Machine-learning estimates, not calculations

estimated HSE06 run on wurtzite AlN, nearest-neighbor pair of substitutional tellurium on the nitrogen sublattice and a calcium atom occupying an aluminum site (remark: shallow levels aren't counted) finished: transition level above valence band (+3/+2) = 0.58 eV